{"compound": "Zr-Ir-Zn compound Zr₄IrZn", "space_group": "Cmmm", "method": "ML-r2SCAN", "interband ε_2 at 0.5 eV": 63}
{"compound": "Ca-Cu-In compound CaCu₉In₂", "space_group": "R-3m", "method": "ML-r2SCAN", "interband ε_2 at 0.5 eV": 139}
{"compound": "Ni-Co-Ga compound Ni₂CoGa", "space_group": "I4/mmm", "method": "ML-r2SCAN", "interband ε_2 at 0.5 eV": 33.5}
{"compound": "Ba₂Ag₄Bi₃Sb (barium silver bismuth antimonide)", "space_group": "P-4m2", "method": "ML-r2SCAN+rVV10", "interband ε_2 at 0.5 eV": 43.6}
{"compound": "MgPtBaZn", "space_group": "F-43m", "method": "ML-r2SCAN", "interband ε_2 at 0.5 eV": 57}
{"compound": "Sc6InNi", "space_group": "P31m", "method": "ML-r2SCAN", "interband ε_2 at 0.5 eV": 55}
{"compound": "W3NiB3", "space_group": "Cmcm", "method": "ML-r2SCAN", "interband ε_2 at 0.5 eV": 61}
{"compound": "YPd2In2", "space_group": "P4/nmm", "method": "ML-r2SCAN", "interband ε_2 at 0.5 eV": 85}